Machine-learning estimates, not calculations

- hexagonal La(0001)/SrV2O6(001) stack: ML-predicted r²SCAN+rVV10 (remark: this method failed a lab check: work of separation) ideal work of separation 2.18 J/m2